Surrogate-model predictions

Task: estimate the ML-estimated r2SCAN+rVV10 result for the Co2MnSi(110)/Sc5Si3(10-10) interface.
Answer: ideal work of separation (W_sep) 3.62 J/m^2

Q: What does ML-estimated r2SCAN+rVV10 give for the Cu3Au(100)/NaMgF3(001) interface (remark: this method failed a lab check: work of separation)?
A: The ideal work of separation (W_sep) is 0.54 J/m^2.